Machine-learning estimates, not calculations

Calculations on R-3m RbLuSe2(0001) on P-3m1 MgO2H2(0001) with ML-r2SCAN+rVV10 yield a work per unit area to separate the interface into two free surfaces of 0.2 J/m^2.
With ML-r2SCAN+rVV10, we obtain for Ta2N(11-2-1)/FeF2(101) (remark: this method failed a lab check: work of separation) a work per unit area to separate the interface into two free surfaces of 2.08 J/m^2.
Calculations on GaSb(111)B/LiI(111) with ML-r2SCAN+rVV10 yield a work per unit area to separate the interface into two free surfaces of 0.42 J/m^2.
With ML-r2SCAN+rVV10, we obtain for Mo2B(001)/Cu3Sn(001) a work per unit area to separate the interface into two free surfaces of 3.4 J/m^2.